A fitted model's guesses for materials that may not exist (not simulated directly).

When a-MgSiAlScOxNy (Mg:Si:Al:Sc = 43:32:17:8, O:N = 77:23) is calculated with an ML model of a learned potential, the density (d) is 2.9 g cm⁻³.
When a-Sb0.55Se0.39S0.06 is calculated with an ML model of a learned potential, the density (d) is 5.4 g cm⁻³.
When a-Ti0.51Sc0.43La0.06O1.755 is calculated with an ML model of a learned potential, the density (d) is 4.4 g cm⁻³.
When a-TaScOxNy (Ta:Sc = 66:34, O:N = 92:8) is calculated with an ML model of a learned potential, the density (d) is 6.1 g cm⁻³.
When amorphous Ge17Sb6Se51Te26 is calculated with an ML model of a learned potential, the density (d) is 4.6 g cm⁻³.
We ran an ML model of a learned potential on amorphous Al44Ti39Ta10Si7 oxide and found that its density (d) is 4.0 g cm⁻³.
When amorphous La56Al22Si22 oxide is calculated with an ML model of a learned potential, the density (d) is 4.9 g cm⁻³.
We ran an ML model of a learned potential on a-Si0.5Al0.45La0.05O1.75 and found that its density (d) is 2.7 g cm⁻³.
We ran an ML model of a learned potential on a-La0.46Si0.46Al0.08O1.73 and found that its density (d) is 4.4 g cm⁻³.
We ran an ML model of a learned potential on a-SiTiScOxNy (Si:Ti:Sc = 84:12:4, O:N = 69:31) and found that its density (d) is 2.7 g cm⁻³.
We ran an ML model of a learned potential on amorphous Si60Y21Al19 oxynitride with 17% N and found that its density (d) is 3.2 g cm⁻³.
When a-Sr0.51Ga0.49O1.245 is calculated with an ML model of a learned potential, the density (d) is 4.3 g cm⁻³.